Machine-learning estimates for real and hypothetical materials (not first-principles results).

Calculations on CaTlFeAgF10 (Cc) with ML-HSE06 yield a high-frequency dielectric constant ε_∞ of 2.54.
Calculations on Sr(111) on RhSi(001) (FeSi structure) with ML-r2SCAN+rVV10 (remark: this method failed a lab check) yield an ideal work of separation (W_sep) of 2.23 J/m².